Surrogate-model predictions

crystal, functional, work of separation [J/m²]
P6/mmm NbB2(0001) on P63/mmc Ho(0001), estimated r2SCAN+rVV10, 4.46